{"compound": "rhombohedral C21H30AgF6As", "space_group": "R3", "method": "ML-r2SCAN+rVV10", "hole eff. mass [mₑ]": 10.4}
{"compound": "tetragonal scandium tellurate (Sc2TeO6)", "space_group": "P42/mnm", "method": "ML-r2SCAN", "hole eff. mass [mₑ]": 1.85}
{"compound": "monoclinic SrBa5Te6", "space_group": "C2/m", "method": "ML-r2SCAN+rVV10", "hole eff. mass [mₑ]": 0.69}
{"compound": "orthorhombic ErO(OHg)", "space_group": "Pmn21", "method": "ML-r2SCAN", "hole eff. mass [mₑ]": 1.09}